Estimated by a model fitted to DFT

Within ML-r2SCAN+rVV10, LaCu₂(0001) on a Ti₃Se₄(112̄0) substrate is found to have an interfacial work of separation of 1.4 J/m².
Ti(0001) on SiC(110) (zinc blende structure) was studied in ML-r2SCAN+rVV10 (remark: this method failed its lab check), where its interfacial work of separation equals 4.68 J/m².